Surrogate-model predictions

* monoclinic HfO2 in P21/c, Na interstitial and a single Cd atom replacing Hf on neighbouring sites: ML-HSE06 (remark: shallow levels aren't counted) +1/0 charge-state transition energy above the VBM 0.82 eV
* 4H-SiC, B_C substitutional defect as a nearest neighbour of F on the C sublattice: ML-HSE06 binding energy of the pair in charge state +2 1.59 eV
* alpha-Al2O3 in R-3c, 1NN complex of substitutional Sn on the Al site with Ge at a site normally held by Al: ML-predicted HSE06 (remark: shallow levels aren't counted) transition level below conduction band (-2/-4) 0.18 eV
* silicon, Cl interstitial with charge -1: surrogate HSE06 diffusion barrier 1.25 eV